According to ML-r2SCAN+rVV10, Co(0001) on top of Co-terminated CoSi(111) has a film–substrate separation of 1.56 Å.
According to ML-DFT (r2SCAN), PdZrAu4 (Amm2) has a color coordinate L* of 76.3.